Estimated by a model fitted to DFT

With estimated r²SCAN+rVV10, we obtain for F-43m ZnTe(100) on I-42d MgSiAs2(101) a separation work of 1.1 J/m2.

With estimated r²SCAN+rVV10, we obtain for hexagonal Tm (10-10)/tetragonal PrOI (001) (remark: this method failed a lab check: work of separation) a separation work of 0.6 J/m2.

Calculations on cubic ScB12 (100)/hexagonal BaAg5 (11-21) with estimated r²SCAN+rVV10 yield a separation work of 2 J/m2.

With estimated r²SCAN+rVV10, we obtain for Au (001) on top of LaAlO3 (10−10) (remark: this method failed a lab check: a work of adhesion's change between two substrates) an ideal work of separation (W_sep) of 0.8 J/m2.

With estimated r²SCAN+rVV10, we obtain for Ia-3 Gd2O3(110) on Ama2 Sr2SnS4(100) a separation work of 1 J/m2.

Calculations on tetragonal CuAl2 (101)/orthorhombic MoP2 (010) with estimated r²SCAN+rVV10 yield a separation work of 1.8 J/m2.

Calculations on tetragonal Ta4N5 (001)/monoclinic TaAs2 (20-1) with estimated r²SCAN+rVV10 yield a separation work of 1.7 J/m2.

With estimated r²SCAN+rVV10, we obtain for tetragonal LaOF (001)/cubic ZnGa2O4 (100) a separation work of 2.3 J/m2.

With estimated r²SCAN+rVV10, we obtain for cubic BaSnO3 (100)/tetragonal Ag2BaGeS4 (001) a separation work of 0.6 J/m2.

With estimated r²SCAN+rVV10, we obtain for tetragonal CdGeAs2 (110)/rhombohedral NaInSe2 (11-20) a separation work of 0.9 J/m2.

With estimated r²SCAN+rVV10, we obtain for I4/mmm Ca4As2O(001) on F-43m TmNiSb(100) a separation work of 1.7 J/m2.

Calculations on half-Heusler NbFeSb (110)/tetragonal PbTiO3 (100) with estimated r²SCAN+rVV10 yield a separation work of 1.7 J/m2.